Surrogate-model predictions

At the estimated r2SCAN+rVV10 level, cubic ScRh3(111)/hexagonal Sm(0001) shows a work of separation of 3.64 J/m².

According to estimated r2SCAN+rVV10, cubic AlP(110)/rhombohedral CsICl2(01-12) has a work of separation of 0.85 J/m².